urusovite (CuAlO(AsO$_{4}$)), (11-3) surface plane; ML-DFT (r2SCAN); surface energy σ 0.90 J/m2
orthorhombic Ba$_{4}$AgSn$_{6}$B$_{9}$O$_{30}$ (Cmce, No. 64), oxygen vacancy diffusion, ion charge: -2, path: the easiest; ML-r2SCAN on a learned potential's paths; barrier height for migration 1.01 eV
monoclinic NaLaS$_{2}$ (P2$_{1}$/c, No. 14); ML-DFT (r2SCAN); hole mass 1.19 m0
La$_{0.5}$Bi$_{0.5}$LuO$_{3}$/CaSnO$_{3}$ heterojunction, pseudomorphic on SrTiO$_{3}$(001); an ML model of a dielectric-dependent hybrid + spin-orbit coupling (remark: this method failed a lab check); conduction band step from the first layer to the second layer -0.67 eV
amorphous La71Ti29 oxide; ML-DFT (r2SCAN) (remark: a learned potential made the glass); DC dielectric constant 24.6
trigonal ordered Ge$_{0.5}$Si$_{0.5}$O$_{2}$ (P3$_{1}$21, No. 152), substitutional carbon impurity at the silicon site (CSi), under the most favorable growth conditions for the defect; ML-r2SCAN with HSE06 band edges (remark: further charges may be stable); ΔH$_{f}$ (E$_{F}$ = E$_{VBM}$ + E$_{g}$/2) 1.63 eV
a-N$_{71}$Si$_{29}$ (2.787 g/cm3); ML-r2SCAN+rVV10 (remark: a learned potential made the glass); E$_{form}$ -0.54 eV/atom
orthorhombic MoO$_{3}$(100)/rhombohedral AgScO$_{2}$(01-12); ML-r2SCAN+rVV10 with HSE06 band edges; valence band step from the substrate to the film -2.28 eV